These calculated values have been blurred a little, so none is exact

Calculations on Mg on Si's site next to a vacancy of Si in 4H-SiC with approximate HSE06 (remark: Mg_Si–v_Si(0) can rearrange into a lower defect; Mg_Si–v_Si can rearrange into a lower defect; v_Si can rearrange into a lower defect) yield a defect-pair binding energy for Mg_Si(0) + v_Si(0) → Mg_Si–v_Si(0) of 1.42 eV.
Calculations on the first-neighbour pair formed by Al on the Mg sublattice and the Li_Mg substitutional defect in rock-salt MgO with approximate HSE06 yield a binding energy in the neutral charge state of 6.67 eV.
Calculations on a missing gallium atom next to a V_N vacancy in wurtzite GaN with approximate HSE06 yield a binding energy (positive if they attract) (v_Ga(-1) + v_N(+1) → v_Ga–v_N(0)) of 2.06 eV.
With approximate HSE06, we obtain for a complex of F at an O site and F on the O site in zircon-type HfSiO4 a pair binding energy for a Fermi level at mid-gap of -0.71 eV.